crystal & space group & functional & estimated energy gap [eV] \\
\hline
Cs2AgGdBr6 & Fm-3m & ML-HSE & 4.51 \\
Sr2CaTeO6 & I4/m & ML-PBE0 & 6.13 \\